Estimates, from a fitted model

# ML-estimated Debye temperature [K]; ML-estimated linear thermal expansion coefficient [ppm/K]; ML-estimated volume per atom [Å³ per atom]; ML-estimated formation enthalpy [eV atom⁻¹]; ML-estimated heat conductivity [W/(m K)]
BaGeSb: 205, 14.4, 32.6, -0.74, 5.4
ZrNi<sub>2</sub>Ge<sub>2</sub> [I4/mmm, No. 139]: 348, 11.6, 14.65, -0.63, 28.0
NbAlCu<sub>2</sub>: 324, 12.0, 14.05, -0.22, 28.7
Rb<sub>2</sub>HgI<sub>4</sub> [I-4, No. 82]: 84.8, 35.0, 45.9, -1.13, 0.398
Li12Zn3Si5O15: 621, 13.4, 10.23, -2.53, 3.02
Dy<sub>2</sub>In<sub>2</sub>SiO<sub>8</sub>: 425, 7.6, 12.51, -2.99, 2.40
NaNdGa<sub>4</sub>Te<sub>8</sub>: 172, 15.3, 30.6, -0.74, 0.76
Yb5Y3Sn3Ge6: 246, 14.2, 23.4, -0.82, 13.8
BaGaAs [P6<sub>3</sub>/mmc, No. 194]: 238, 15.1, 28.8, -0.85, 1.49
PrAs<sub>2</sub>Pt<sub>2</sub> [I4/mmm, No. 139]: 235, 14.4, 18.61, -0.94, 13.1
CsH<sub>2</sub>C<sub>2</sub>Cl<sub>3</sub>: 143, 37.3, 21.6, -0.72, 0.97
V<sub>0.4</sub>Ta<sub>0.6</sub>: 257, 7.2, 16.49, -0.06, 16.0
Hf3Ga6Cu2: 334, 12.9, 16.19, -0.47, 19.7
Y<sub>4</sub>Ir<sub>0.9</sub>Co<sub>0.1</sub>Cd: 227, 11.8, 26.5, -0.48, 0.90
Mg3Ga6Fe2: 343, 17.2, 16.26, -0.18, 6.6
IrGe<sub>0.08</sub>Sb<sub>0.92</sub>Te: 287, 8.0, 21.7, -0.48, 5.6